ReMn (Cmmm) was studied in ML-DFT (r2SCAN) (remark: without LO-TO splitting), where its top optical phonon equals 268 cm-1. Mn2CrO4 (C2/c) was studied in ML-r2SCAN+U, where its shear modulus equals 58 GPa. Within ML-DFT (r2SCAN), a KGeNbO$_5$(100) slab (C2/c) (from the bulk band edges) is found to have an ionization energy of 6.76 eV. Sc3Te2Se2 (C2/m) was studied in ML-r2SCAN+rVV10, where its energy of formation equals -1.70 eV/atom.